Learned estimates of DFT results (not calculations).

When orthorhombic F5 K1 Sb1 Tl1 [P212121, no. 19] is calculated with ML-r2SCAN, the vibrational free energy (100 K) is 28 meV/atom.
When hexagonal Ga1 Sc2 [P63/mmc, no. 194] is calculated with ML-r2SCAN, the vibrational free energy (100 K) is 26 meV/atom.
When Ra3V4O13 [C2/c] is calculated with ML-r2SCAN, the vibrational free energy (100 K) is 62 meV/atom.
When orthorhombic Ag1 S4 Y1 Zr1 [Imma, no. 74] is calculated with ML-r2SCAN, the vibrational free energy (100 K) is 30 meV/atom.
We ran ML-r2SCAN+rVV10 on rhombohedral Ce3 Mg3 Si4 Te11 [R3m, no. 160] and found that its vibrational free energy (100 K) is 19 meV/atom.
We ran ML-r2SCAN+U on monoclinic Cd1 Ni1 O7 P2 [Cm, no. 8] and found that its vibrational free energy (100 K) is 87 meV/atom.
When trigonal Al1 O11 Pr1 Sc2 V2 [P-3m1, no. 164] is calculated with ML-r2SCAN, the vibrational free energy (100 K) is 72 meV/atom.
When Ba2PtO3 [R3m] is calculated with ML-r2SCAN, the vibrational free energy (100 K) is 38 meV/atom.